Surrogate-model predictions

Crystal, Functional, Remark, Work of separation [J/m²]
BeTe(110) on a CdP2(100) substrate, ML-estimated r2SCAN+rVV10, -, 0.69
P4/nmm BiOF(001) on P2/c YTaO4(001), ML-estimated r2SCAN+rVV10, -, 1.26
Ga(001) on a LiO(10-10) substrate, ML-estimated r2SCAN+rVV10, this method failed a lab check: work of separation, 0.48
Co2FeAl(111) on a TbAs(100) substrate, ML-estimated r2SCAN+rVV10, -, 2.75
P21/c Pd7Se2(10-1) on Cmc21 K2Se3(010), ML-estimated r2SCAN+rVV10, this method failed a lab check: work of separation, 1.34
Pm-3n Nb3Au(100) on I41/a CaMoO4(001), ML-estimated r2SCAN+rVV10, this method failed a lab check: work of separation, 2.06
Fm-3m YSb(100) on P6/mmm VB2(10-12), ML-estimated r2SCAN+rVV10, -, 2.53
I4/mmm Pt2Si(101) on Cmcm CaSO4(001), ML-estimated r2SCAN+rVV10, this method failed a lab check: work of separation, 0.36
interface between Pd(001) and LiNbO3(11−20), ML-estimated r2SCAN+rVV10, this method failed a lab check: a work of adhesion's change between two substrates, 1.04
RbLuS2(10-14) on a CsO(011) substrate, ML-estimated r2SCAN+rVV10, -, 0.27
TiO(001) on an Ag3Sn(001) substrate, ML-estimated r2SCAN+rVV10, -, 1.95
Sb2TeSe2(0001) on a CsPbF3(100) substrate, ML-estimated r2SCAN+rVV10, -, 0.24
ScS(100) on a TiRu(100) substrate, ML-estimated r2SCAN+rVV10, -, 2.71
PdSi(111) on a RbDyO2(10-11) substrate, ML-estimated r2SCAN+rVV10, this method failed a lab check: work of separation, 1.57
CaAg(001) on a KAuO2(010) substrate, ML-estimated r2SCAN+rVV10, this method failed a lab check: work of separation, 0.79
Pd(111) on a SrSi6N8(010) substrate, ML-estimated r2SCAN+rVV10, this method failed a lab check: work of separation, 2.7